Estimated by a model fitted to DFT

Task: estimate the ML-r2SCAN+rVV10 result for Pm-3m BaSnO3(110) on F-43m VFeSb(110).
Answer: work of interfacial separation 2.47 J m-2

Q: What does ML-r2SCAN+rVV10 give for NaYS2(0001) (R-3m) on top of Pd3P2S8(0001) (P-3m1)?
A: The work of interfacial separation is 0.27 J m-2.

Q: What does ML-r2SCAN+rVV10 give for Pb3O4(100) (Pbam) on top of SiGe(110) (F-43m)?
A: The work of interfacial separation is 2.36 J m-2.

Q: What does ML-r2SCAN+rVV10 give for WN(10-10) (P-6m2) on top of Ba2Nb5O9(001) (P4/mmm)?
A: The work of interfacial separation is 2.53 J m-2.

Task: estimate the ML-r2SCAN+rVV10 result for F-43m CdS(111)A on R-3m LiRhO2(0001).
Answer: work of interfacial separation 0.74 J m-2

Task: estimate the ML-r2SCAN+rVV10 result for Cu(100) (Fm-3m) on top of NbP(001) (I41md).
Answer: work of interfacial separation 3.72 J m-2

Task: estimate the ML-r2SCAN+rVV10 result for I41/amd ScVO4(101) on Fm-3m Li2S(110).
Answer: work of interfacial separation 0.93 J m-2

Q: What does ML-r2SCAN+rVV10 give for BaO(100) (Fm-3m) on top of SrP(10-10) (P-62m)?
A: The work of interfacial separation is 0.78 J m-2.